Properties predicted by machine learning (not simulated directly).

ML-r²SCAN predicts that MgNi₇O₈ [P3m1] has an isotropic average of the lattice thermal conductivity tensor at 300 K without isotopic disorder (phonon Boltzmann equation, r2SCAN meta-GGA) of 26.0 W/m·K.
ML-r2SCAN+U predicts that EuCu(PbO₃)₂ [P1̄] has a predicted band-gap energy of 0.00 eV.
ML-r2SCAN with HSE06 band edges gives a Ni(Pt) center in CaNi₂PtO₅ [P4/mbm] (remark: further charges may be stable) an E(1+/0) - E_VBM of 0.52 eV.
ML-r2SCAN+rVV10 gives K(110) on Mo2N(001) (anti-anatase structure) (remark: this method failed a lab check) a work of separation W_sep of 0.90 J/m².
ML-r2SCAN on a learned potential's paths gives Sb migration by the vacancy mechanism in SbTaO4 [P2/c] (charge: 3, path: the easiest) an E_m of 1.75 eV.
ML-r2SCAN with HSE06 band edges gives a Fe(Zr) center in ZrO(NO₂)₂ [Imm2] (growth conditions giving the lowest defect formation energy) (remark: further charges may be stable) a formation energy with the Fermi level at midgap of 1.32 eV.
ML-r²SCAN gives non-crystalline Se₀.₄₈S₀.₂₇Ge₀.₂₅ (remark: a learned potential made the glass) a static dielectric constant of 6.69.
ML-r2SCAN+rVV10 gives Sr₃As₈Te₃ [Pmn2₁] (at T = 300 K) an isotopically pure lattice thermal conductivity of 0.68 W/m·K.
ML-r²SCAN predicts that a dilute solid solution of manganese in face-centered cubic zinc has an E_sol relative to the pure solute element of -0.03 eV.
ML-r2SCAN+rVV10 gives TbSeBr [Pmmn] (remark: 4f levels left out) a predicted band-gap energy of 2.65 eV.
ML-r2SCAN+rVV10 gives the fcc Ag (110)/orthorhombic V₂MoO₈ (010) interface (remark: this method failed a lab check) a work of separation W_sep of 1.26 J/m².
ML-r²SCAN predicts that non-crystalline silicon magnesium yttrium oxynitride (Mg/(Si+Mg+Y) = 0.36, Y/(Si+Mg+Y) = 0.11, N/(N+O) = 0.22) (remark: a learned potential made the glass) has a predicted band gap including tail states of 3.56 eV.
ML-r²SCAN gives TiFeCoB [Fm3̄m] a bulk elastic modulus of 251 GPa.
ML-r2SCAN+rVV10 predicts that MgP₂Te [P4/mmm] has a formation energy from the elements of -0.13 eV/atom.
ML-r2SCAN+rVV10 predicts that amorphous Hf64Al13Zr13Ta10 oxide (remark: a learned potential made the glass) has a formation energy of -3.59 eV/atom.
ML-r2SCAN+rVV10 with HSE06 band edges predicts that a film of hexagonal Al₅C₃N (0001) on hexagonal ZnO (112̄0) has a VBM of Al₅C₃N relative to ZnO of 1.60 eV.
ML-r²SCAN predicts that the (211) surface of Ni3ScN [Pm-3m] has a surface formation energy of 1.92 J/m².
ML-r²SCAN gives Ba₁₂Ru₃MoO₂₈ [P1] a bulk elastic modulus of 70 GPa.
ML-r2SCAN+rVV10 gives Pnma GeSe(001) on R-3m Ti5Al2C3(0001), fit 2 (remark: this method failed a lab check) a work of separation W_sep of 3.14 J/m².
ML-r2SCAN+rVV10 predicts that La₄AsTe₂Se [P2/m] has a modulus of elasticity in shear of 34.9 GPa.
ML-DD-RSH-CAM predicts that an I(Se) center in RuPSe [P2₁/c] (remark: further charges may be stable) has an E(0/1-) - E_VBM of 0.64 eV.
ML-r²SCAN predicts that the PrCaSn(112̄0) surface [P3m1] has a surface formation energy of 0.79 J/m².
ML-r2SCAN+rVV10 gives Rh₇BBr₁₂ [R3̄] a conduction-band effective mass of 3.5 m0.
ML-r²SCAN predicts that amorphous Ni84B8C8 (remark: a learned potential made the glass) has a formation energy of 0.10 eV/atom.